| compound | symmetry | system | theory | result |
|---|---|---|---|---|
| Al2Si2O7 | C2/c | (001) surface, from the bulk band edges | ML-HSE06 | E_vac − E_VBM 8.69 eV |
| orthorhombic La2Pd9Ge | Cmmm | - | ML-r2SCAN | free-carrier plasma frequency 3.23 eV |